Machine-learning estimates for materials that may not exist

trigonal TiCaSiF2 [P3m1, trigonal] was studied in ML-r²SCAN, where its electronic part of the relative permittivity at the r²SCAN level equals 13.2.

monoclinic NbLiNa2Si4O12 [P21, monoclinic] was studied in ML-r²SCAN, where its electronic part of the relative permittivity (εel) equals 2.73.

Within ML-HSE, orthorhombic RbH2AsO4 is found to have an electronic part of the relative permittivity (εel) of 2.34.

Within ML-r2SCAN and r2SCAN+rVV10, tetragonal BaLiTeF [P4/nmm, tetragonal] is found to have an electronic part of the relative permittivity (εel) of 4.41.

monoclinic TaHf2S5N [P21/c, monoclinic] was studied in ML-HSE, where its electronic part of the relative permittivity (εel) equals 8.1.

Within ML-PBEsol+U, rhombohedral K3TeO3F3 [R3, rhombohedral] is found to have an electronic part of the relative permittivity (εel) of 2.38.

Within ML-r2SCAN and r2SCAN+rVV10, monoclinic LaAuS2 (lanthanum gold sulfide) [Pc, monoclinic] is found to have an electronic part of the relative permittivity (εel) of 7.21.

Within ML-r²SCAN, Cd2SiGeN4 [P-1] is found to have an electronic part of the relative permittivity (εel) of 5.66.

Within ML-r2SCANh, orthorhombic TlCu2GeSeS3 [Pmn21, orthorhombic] is found to have an electronic part of the relative permittivity (εel) of 7.67.

triclinic C20H20N2O6 [P-1, triclinic] was studied in ML-r²SCAN, where its electronic part of the relative permittivity (εel) equals 2.99.

orthorhombic InAl2Rb2Sb5O13 [Pbca, orthorhombic] was studied in ML-r²SCAN, where its electronic part of the relative permittivity (εel) equals 3.52.

orthorhombic Be6Ga3N7 (beryllium gallium nitride) [Fmm2, orthorhombic] was studied in ML-r²SCAN, where its electronic part of the relative permittivity (εel) equals 4.94.

Within ML-HSE, orthorhombic KTaO3 (potassium tantalum oxide) [Amm2, orthorhombic] is found to have an electronic part of the relative permittivity (εel) of 4.28.

Within ML-r²SCAN, pyrochlore TaNaO3 is found to have an electronic part of the relative permittivity at the r²SCAN level of 4.25.

Within ML-HSE, MgGeN2 [I-42d] is found to have an electronic part of the relative permittivity (εel) of 4.55.

Within ML-r²SCAN, triclinic Li3CuTa4O12 (lithium copper tantalum oxide) [P1, triclinic] is found to have an electronic part of the relative permittivity at the r²SCAN level of 5.30.